Surrogate-model predictions

When a nearest-neighbor pair of a nitrogen atom at an interstitial site and tin substituting for silicon in β-Si3N4 is calculated with estimated HSE06, the binding energy, neutral complex from neutral partners is 0.11 eV.